These calculated values have been blurred a little, so none is exact

- monoclinic hafnium(IV) oxide, Sn–La defect pair (Sn(Hf)–La(Hf)): approximate DFT-HSE06 binding energy (positive if they attract) (La_Hf(0) + Sn_Hf(0) → La_Hf–Sn_Hf(0)) 0.49 eV
- hafnium zirconate in Pc, Sc–N defect pair (Sc(Hf)–N(O)), an ordered alloy: approximate DFT-HSE06 (remark: the host may rearrange around N_O–Sc_Hf(+4); the host may rearrange around N_O(+5); N_O(+5) may not be converged) binding energy (positive if they attract) (N_O(+5) + Sc_Hf(-1) → N_O–Sc_Hf(+4)) 1.39 eV
- 2H-tungsten(IV) sulfide in P6₃/mmc, C–C defect pair (C(S)–C(S)): approximate DFT-HSE06 binding energy (positive if they attract) (C_S(-1) + C_S(0) → C_S–C_S(-1)) 0.81 eV
- zinc-blende gallium monoarsenide, H–Si defect pair (Hᵢ–Si(Ga)): approximate DFT-HSE06 binding energy (positive if they attract) (between neutral defects) 1.85 eV
- 4H-carborundum in P6₃mc, P–P defect pair (P(Si)–P(C)): approximate DFT-HSE06 binding energy (positive if they attract) (P_C(+1) + P_Si(+1) + 2 e⁻ → P_C–P_Si(0)) 0.99 eV
- c-diindium trioxide, Ga–F defect pair (Ga(In)–F(O)): approximate DFT-HSE06 binding energy (positive if they attract) (between neutral defects) 0.22 eV
- alpha-aluminum(III) oxide, Zn–Si defect pair (Zn(Al)–Si(Al)): approximate DFT-HSE06 (remark: some electrons of Si_Al–Zn_Al(-4) may be the host's own; Si_Al–Zn_Al(-4) may not be converged; some electrons of Si_Al(-3) may be the host's own) binding energy (positive if they attract) (Fermi level at the conduction band's bottom) -0.38 eV
- monoclinic zirconium(IV) oxide, Y–Ca defect pair (Y(Zr)–Ca(Zr)): approximate DFT-HSE06 (remark: the host may rearrange around Ca_Zr–Y_Zr(0); the host may rearrange around Ca_Zr(0)) binding energy (positive if they attract) (Ca_Zr(0) + Y_Zr(0) → Ca_Zr–Y_Zr(0)) 0.77 eV